Within ML-r2SCAN+rVV10, a-In0.64Ga0.14Sn0.12Al0.1Ox (remark: a learned potential made the glass) is found to have a modulus of elasticity in tension of 114 GPa. Within ML-r2SCAN+rVV10, a-In0.41Mg0.4Ga0.13W0.06Ox (remark: a learned potential made the glass) is found to have a modulus of elasticity in tension of 112 GPa. a-Al–Ag–Sb–Se (33 at.% Al, 13 at.% Ag, 19 at.% Sb and 35 at.% Se) was studied in ML-r2SCAN+rVV10 (remark: a learned potential made the glass), where its modulus of elasticity in tension equals 48.1 GPa. Within ML-r2SCAN+rVV10, amorphous Ge17Si3S45Te35 (remark: a learned potential made the glass) is found to have a modulus of elasticity in tension of 16.6 GPa. Within ML-r2SCAN+rVV10, a-Ge0.55Zn0.23Al0.22Ox (remark: a learned potential made the glass) is found to have a modulus of elasticity in tension of 82 GPa. a-BiBOx (Bi:B = 64:36) was studied in ML-r2SCAN+rVV10 (remark: a learned potential made the glass), where its modulus of elasticity in tension equals 46.5 GPa. Within ML-r2SCAN+rVV10, amorphous Si54Sr35B11 oxynitride with 47% N (remark: a learned potential made the glass) is found to have a modulus of elasticity in tension of 84 GPa. Within ML-r2SCAN+rVV10, a-Al0.56Ti0.21Zr0.18Ta0.05Ox (remark: a learned potential made the glass) is found to have a modulus of elasticity in tension of 144 GPa. amorphous Mo77Cu18Hf5 was studied in ML-r²SCAN (remark: a learned potential made the glass; the modulus is about 15% above a fully relaxed glass's), where its modulus of elasticity in tension equals 151 GPa. a-Ge–Si–Te–S (27 at.% Ge, 26 at.% Si, 27 at.% Te and 20 at.% S) was studied in ML-r2SCAN+rVV10 (remark: a learned potential made the glass), where its modulus of elasticity in tension equals 32.9 GPa. Within ML-r2SCAN+rVV10, a-Bi–C–H (70 at.% Bi, 7 at.% C and 23 at.% H, mass density 2.200 g cm⁻³) (remark: a learned potential made the glass) is found to have a modulus of elasticity in tension of 41.5 GPa. a-Nb–Lu–Se (41 at.% Nb, 36 at.% Lu and 23 at.% Se) was studied in ML-r2SCAN+rVV10 (remark: a learned potential made the glass), where its modulus of elasticity in tension equals 80 GPa. Within ML-r2SCAN+rVV10, a-Si0.66Mg0.34Ox (remark: a learned potential made the glass) is found to have a modulus of elasticity in tension of 81 GPa. a-Mg–Sn–Se (40 at.% Mg, 4 at.% Sn and 56 at.% Se) was studied in ML-r2SCAN+rVV10 (remark: a learned potential made the glass), where its modulus of elasticity in tension equals 43.8 GPa. amorphous Fe–Zr–Si alloy (69 at.% Fe, 19 at.% Zr and 12 at.% Si) was studied in ML-r²SCAN (remark: a learned potential made the glass; the modulus is about 15% above a fully relaxed glass's), where its modulus of elasticity in tension equals 130 GPa. amorphous Te62Hf38 oxide was studied in ML-r2SCAN+rVV10 (remark: a learned potential made the glass), where its modulus of elasticity in tension equals 62 GPa.